Learned estimates of DFT results (not simulated directly)

AlCaMg6(100) surface [Amm2] by ML-RPBE -> adsorption energy of O by RPBE -2.08 eV
Zr4Ti2Bi3Se12 [R-3m], (11-23) surface by ML-r²SCAN -> adsorption energy of N by r2SCAN -0.47 eV
Ba3In3Sn8(101) surface [Immm] by an ML model of the study of adsorption in HSE06 (starting from r2SCAN's structures) -> adsorption energy of COOH by HSE06 -0.69 eV
CsGeHfSe3(100) surface [Pnma] by ML-RPBE -> adsorption energy of H by RPBE 0.53 eV
Ca3Ga8O17Ti(100) surface [Pnma] by an ML model of the study of adsorption in HSE06+D4 (starting from r2SCAN's structures) -> adsorption energy of F by HSE06+D4 0.37 eV
LaCoPt5In [P4/mmm], (112) surface by ML-RPBE -> adsorption energy of H by RPBE -0.51 eV
Co5Sn3(0001) surface [P63/mcm] by ML-RPBE -> adsorption energy of H by RPBE -0.38 eV
Pd5Pt2Y(001) surface [I4/mmm] by ML-RPBE -> adsorption energy of H by RPBE -0.44 eV